Task: estimate the ML-r2SCAN result for LiMgAgZnP2 (P-4m2).
Answer: energy of formation -0.48 eV per atom

Task: estimate the ML-r2SCAN result for tetragonal Al₂CoRh (P4/mmm).
Answer: bulk modulus 195 GPa

Q: What does ML-HSE06 + SOC give for the Al₀.₄₃₇₅Ga₀.₅₆₂₅As₀.₄₃₇₅Sb₀.₅₆₂₅–In₀.₃₇₅Al₀.₆₂₅As₀.₈₁₂₅P₀.₁₈₇₅ heterointerface, pseudomorphic on GaAs(001) (remark: this method failed a lab check)?
A: The electron barrier from the first layer into the second is -0.09 eV.

Q: What does ML-r2SCAN give for OsMo on amorphous Al2O3 (remark: a learned potential made the glass; this method failed a lab check)?
A: The effective work function is 4.15 eV.

Task: estimate the ML-r2SCAN result for a solid solution of cadmium in nickel at a temperature of 550 K.
Answer: free energy of segregation to grain boundaries -0.73 eV

Task: estimate the ML-r2SCAN result for a neutral Hf vacancy in PaHfW (P3m1) (Hf-rich).
Answer: defect formation energy 2.67 eV

Q: What does ML-HSE06 give for a Pd-for-O substitution (Pd_O) in alpha-Li₂O (remark: further charges may be stable)?
A: The transition level above valence band (0/-1) is 4.46 eV.

Task: estimate the ML-r2SCAN+rVV10 result for tetragonal Cl₅Cs₃Mg (I4/mcm).
Answer: hole mass 3.8 m_e